Estimates from a network trained on simulations for possibly hypothetical materials:

- CsBr (110) deposited on In4Sn3O12 (01-1): ML-r2SCAN+rVV10 with HSE06 band edges valence-band edge of CsBr above that of In4Sn3O12 0.5 eV
- trigonal Sr6Ca2YO9 (10-11) surface [P-31m]: ML-r2SCAN+rVV10 vacuum work function 2.9 eV
- orthorhombic LiTb4CoO8 [Cmmm]: ML-r2SCAN+U and HSE06 electronic part of the relative permittivity (εel) 4.2
- C10H9LiF3N3O3S [P-1]: ML-r2SCAN+rVV10 electron effective mass m* 9 m_e
- a-Ga0.65Si0.35O1.675: ML-r2SCAN+rVV10 (remark: a learned potential made the glass) material density 3.9 g/cm^3
- Na2BeSiSe4 [I-42m]: ML-r2SCAN meta-GGA shear modulus 17 GPa
- ScNi2 on a β-Ga2O3 (001) substrate: ML-r2SCAN with HSE06 band edges (remark: this method failed a lab check) ΦBn 0.0 eV
- BaSr3O4 [P-62c]: ML-r2SCAN meta-GGA electron effective mass m* 0.6 m_e